Properties predicted by machine learning (not simulated directly).

AgAl3Li12 (P4/mmm, #123) by ML-r²SCAN → interband part of Im ε(ω) at a photon energy of 1 eV 23.9